Rough figures, taken from calculations and perturbed at random

According to approximate HSE06 hybrid DFT, Mn_Ga–As_N in wurtzite GaN [P6_3mc, No. 186] has a transition level ε(+2/+1) measured from the VBM of -0.05 eV. At the approximate HSE06 hybrid DFT level, Sr on Hf's site next to Y on Hf's site in monoclinic HfO2 [P21/c] (remark: the host may rearrange around Sr_Hf–Y_Hf(0); the host may rearrange around Sr_Hf–Y_Hf(-1)) shows a transition level ε(0/-1) measured from the VBM of 0.56 eV. According to approximate HSE06 hybrid DFT, the point defect N_B in hexagonal BN has a transition level ε(+1/0) measured from the VBM of 2.44 eV. According to approximate HSE06 hybrid DFT, S_C–P_C in 4H-SiC (remark: at or just beyond a band edge in HSE06) has a transition level ε(0/-1) measured from the VBM of 3.06 eV. According to approximate HSE06 hybrid DFT, La on Al's site next to interstitial Cu in alpha-Al2O3 [R-3c] (remark: La_Al–Cu_i(+2) is lower with its parts further apart) has a transition level ε(+3/+2) measured from the VBM of 0.86 eV. According to approximate HSE06 hybrid DFT, H_i–Y_Hf in tetragonal HfSiO4 [I4_1/amd, No. 141] has a transition level ε(0/-2) measured from the VBM of 5.41 eV. At the approximate HSE06 hybrid DFT level, N_O–La_Zr in monoclinic HfZrO4 [Pc, No. 7] (alloy with ordered site occupancy) (remark: the host may rearrange around La_Zr–N_O(+6); La_Zr–N_O(+6) may not be converged; La_Zr–N_O(+4) has rearranged away from the named sites; La_Zr–N_O(+4) may not be converged) shows a transition level ε(+6/+4) measured from the VBM of 1.46 eV. According to approximate HSE06 hybrid DFT, Sn_Si–N_O in low quartz (SiO2) (remark: the host may rearrange around N_O–Sn_Si(+3); N_O–Sn_Si(+3) may not be converged; the host may rearrange around N_O–Sn_Si(+2)) has a transition level ε(+3/+2) measured from the VBM of -0.12 eV. According to approximate HSE06 hybrid DFT, V_O–Cl_O in monoclinic ZrO2 [P2_1/c, No. 14] has a transition level ε(+3/+2) measured from the VBM of 4.07 eV.